Estimates from a network trained on simulations:

Rh in Ni at 500 K; ML-DFT (r2SCAN); free energy of segregation to grain boundaries -0.26 eV
Co$_8$V$_5$Mn$_3$Li$_3$Si$_8$ (R3m); ML-DFT (r2SCAN); energy of formation -0.43 eV per atom
amorphous Al58Sr30Ti12 oxide; ML-DFT (r2SCAN) (remark: a learned potential made the glass); static dielectric constant 10.5
NiSn2MoO6 (Cc); ML-DFT (r2SCAN); electronic permittivity 7.07
Y$_6$N$_5$ (131) surface (C2/m); ML-DFT (r2SCAN); work function 2.16 eV
Ga$_{0.1875}$In$_{0.8125}$As/Ga$_{0.625}$In$_{0.375}$As heterojunction grown on GaSb(110); ML-HSE06+SOC (remark: this method failed a lab check); electron barrier from the first layer into the second -0.06 eV
amorphous Si81H19 at 2.124 g/cm³; ML-r2SCAN+rVV10 (remark: a learned potential made the glass); Young's modulus 90 GPa
Pt2TiSi (Pnma), (111) surface; ML-DFT (r2SCAN); adsorption energy of OH by r2SCAN -1.65 eV
Mn$_3$EuH$_8$Cl$_4$O$_8$ (Cmcm); ML-DFT (r2SCAN); mean electron mass 15.7 electron masses
La3In on AlGaN2(0001); ML-DFT (r2SCAN); interface energy -0.12 J/m²
zinc silicate (Zn$_2$SiO$_4$) (Pnma); ML-r2SCAN+U; energy of formation -2.31 eV per atom
Pu$_2$S$_2$F$_4$ (Pbca), Ga substitutional on Pu; an ML model of the study of a defect (r2SCAN+rVV10, against HSE06's band edges, with one trapped carrier's self-interaction removed) (remark: further charges may be stable); defect's formation energy in mid-gap, under the growth that favours it 2.23 eV
zinc disulfate (ZnS$_2$O$_7$) (P$\bar{1}$); ML-DFT (r2SCAN); energy of formation -1.43 eV per atom
Al$_2$GdCs$_3$TeH$_{10}$ (P6$_3$/mmc); ML-DFT (r2SCAN); mean electron mass 1.01 electron masses
GaSb/Mg$_{0.4375}$Zn$_{0.5625}$S heterojunction grown on In$_{0.375}$Al$_{0.625}$As(001); ML-HSE06+SOC (remark: this method failed a lab check); electron barrier from the first layer into the second -0.04 eV
Ga$_2$Nd (0001) surface (P6/mmm); ML-DFT (r2SCAN); surface energy 1.50 J/m²
K5H4I3Br2 (C2/c); ML-r2SCAN+rVV10; estimated band gap 4.95 eV
tin tetrafluoride (SnF$_4$) (I4/mmm), Al substitutional on Sn; ML-hybrid DFT (HSE06) (remark: further charges may be stable); transition level above valence band (0/-1) 1.84 eV
AgMg$_2$Ca$_3$ (110) surface (Cmmm); ML-RPBE; adsorption energy of H by RPBE -0.44 eV
Nb12CrAl5C6 (Pma2); ML-DFT (r2SCAN); mean linear thermal expansion at 300 K 6.2 ppm/K
SnCu51 (P1), (1-11) surface; ML-DFT (r2SCAN); surface energy 1.54 J/m²
HfCuNaS$_3$ (Cmcm), antisite Na on the Cu sublattice, in the growth that favours it most; ML-r2SCAN+rVV10 with HSE06 band edges (remark: further charges may be stable); formation energy with Fermi level in mid gap 1.84 eV
a-Sb-Si-Nb (35 at.% Si and 28 at.% Nb, balance Sb); ML-r2SCAN+rVV10 (remark: a learned potential made the glass); density 6.04 g/cm³
AgLaOS(001)/SnSe$_2$(0001) interface; ML-r2SCAN+rVV10 with HSE06 band edges; valence offset (film less substrate) 0.70 eV